# ML estimates (not first-principles results)

| formula | space group | functional | bulk modulus [GPa] |
|---|---|---|---|
| LiSc4Al3 | Im-3m | ML-DFT (r2SCAN) | 70 |
| Zn15Al4O20 | I-4 | ML-DFT (r2SCAN) | 144 |